Machine-learning estimates, not calculations

Within ML-predicted r2SCAN+rVV10, Rb2Se3(110) grown on NaLuS2(10-14) is found to have a work per unit area to separate the interface into two free surfaces of 0.39 J m⁻².

Within ML-predicted r2SCAN+rVV10, P-6m2 TaN(10-10) on Fdd2 Y3Ge5(001) is found to have a work per unit area to separate the interface into two free surfaces of 1.35 J m⁻².